ML-r²SCAN gives Al$_{4}$ZnMgO$_{8}$ (R3m) a r2SCAN gap without the coupling of 4.79 eV.
ML-r²SCAN gives GdSF (gadolinium sulfofluoride) (P4/nmm) a hole mass (in the ab plane) of 0.54 m_e.
ML-r2SCAN+U and HSE06 gives Cs$_{5}$B$_{3}$O$_{6}$ (I-42d) a birefringence of 0.009.
ML-r2SCAN+rVV10 gives the Au(001)–rock salt-type NaCl(110) interface a spacing of 2.73 Å.
ML-r²SCAN gives AlNi$_{4}$Th (F-43m) a rms Fermi velocity of 2.52 ×10⁵ m/s.
ML-r2SCAN+rVV10 shifted to the HSE06 gap gives SnIn$_{10}$S$_{14}$ (Pm) a direct absorption at 589 nm of 1.9 per μm.
ML-r2SCAN+rVV10 predicts that Cs2InTaS4 (Fddd) (at 300 K) has a lattice thermal conductivity of 0.44 W/(m K).
ML-r2SCAN+rVV10 shifted to the HSE06 gap predicts that Mg5Se3S2 (P63/mmc) has a predicted onset above band gap of 0.778 eV.
ML-r²SCAN gives Al$_{4}$V$_{2}$Pd (I4/mmm) (remark: probably metallic, and in good metals electrons carry most of the heat) a minimum lattice thermal conductivity of 1.38 W/(m K).
ML-r²SCAN gives CoRhLuSi (R3) a highest plasma frequency of 2.61 eV.
ML-r²SCAN predicts that Ca2Mg3Ta3IrO9 (R-3m) (at 300 K) has a heat capacity weighted anharmonic linewidth percent of frequency of 1.35.
ML-r2SCAN+rVV10 predicts that Al$_{4}$Te$_{3}$S$_{3}$ (Pm) has a hydrostatic bulk modulus of 27 GPa.
ML-HSE06 gives tetragonal Hg2 Na1 Sc1 Se4 (No. 121) a predicted least direct gap of 1.74 eV.
ML-r²SCAN gives Ni$_{15}$VTi$_{3}$B (P4/mmm) an interband ε2 (3 eV) of 21.5.
ML-r2SCAN+rVV10 gives GaSe$_{2}$ (Pm) a zero point energy of 28.5 meV/atom.
ML-r²SCAN gives Au$_{3}$PdEuCa$_{2}$Ba (Cm) an elastic constant (C13) of 32 GPa.